Output of a DFT surrogate for possibly hypothetical materials (not first-principles results):

[ML-r2SCAN+rVV10] As2Cl4 (P21/c), (11-1)-oriented surface: surface energy = 0.1 J/m2
[ML-DFT-r2SCAN] La3TcSn7Pt5Rh8 (Immm): predicted band gap Eg = 0.0 eV